1. Ca2SbH in P4/nmm: ML-r2SCAN CBM effective mass 0.47 mₑ
2. Mg3SrTe4 in P-1: ML-r2SCAN CBM effective mass 0.42 mₑ
3. triclinic C6H8GdNO9S in P-1: ML-r²SCAN+rVV10 CBM effective mass 13.2 mₑ
4. Sn2TeCl2 in R-3m: ML-r²SCAN+rVV10 CBM effective mass 0.34 mₑ
5. Cs2SnTe3 in P21/c: ML-r²SCAN+rVV10 CBM effective mass 0.92 mₑ
6. C6H14MgBr8O14 in P-1: ML-r²SCAN+rVV10 CBM effective mass 6.6 mₑ
7. monoclinic H4C7ClOF in Cm: ML-r2SCAN CBM effective mass 4.4 mₑ
8. orthorhombic PdP2O6 in Pmna: ML-r2SCAN CBM effective mass 8.2 mₑ
9. monoclinic Cu2ZnMn(AsO4)2 in C2/m: ML-r²SCAN+U CBM effective mass 0.74 mₑ
10. orthorhombic LiYTh2N4 in Cmcm: ML-r2SCAN CBM effective mass 0.58 mₑ
11. tetragonal Ag3Ga2AlTe6 in I-4: ML-r2SCAN CBM effective mass 0.109 mₑ
12. UPaMn4Tl4Te8 in P-1: ML-r²SCAN+rVV10 CBM effective mass 3.5 mₑ
13. orthorhombic Cr2MnO8 in Cmmm: ML-r²SCAN+rVV10 CBM effective mass 1.80 mₑ
14. trigonal LaAl3N4 in P3121: ML-r2SCAN CBM effective mass 1.00 mₑ
15. ZrSe5 in Cm: ML-r²SCAN+rVV10 CBM effective mass 0.31 mₑ
16. rhombohedral KAlCr2O8 in R-3: ML-r2SCAN CBM effective mass 7.0 mₑ